Calculated results with some random noise added

Compound; Symmetry; Case; Method; Remark; Eb (positive if bound) for neutral defects [eV]
rhombohedral lanthanum aluminium oxide; R-3c, rhombohedral; Si-for-Al substitution next to a La vacancy (SiAl–VLa); approximate HSE06; the host may rearrange around Si_Al–v_La(0); 5.21
α-Al2O3; R-3c; N on O's site next to a vacancy of O; approximate HSE06; -; 2